Estimates, from a fitted model

# ML-estimated bulk modulus K [GPa]; ML-estimated formation enthalpy [eV per atom]
Ga₄O₁₁V₂: 110 -2.28
KMn12N6: 110 -0.39
Mg₀.₀₄Zn₀.₉₆Se: 63 -0.88